According to ML-r²SCAN, a (0001) slab of rhombohedral SrSnF6 in R-3m, rhombohedral has an ionization potential of 9.25 eV. At the ML-GGA-PBEsol level, a (110) slab of cubic CdSrMgWO6 in F-43m, cubic shows an ionization potential of 6.21 eV.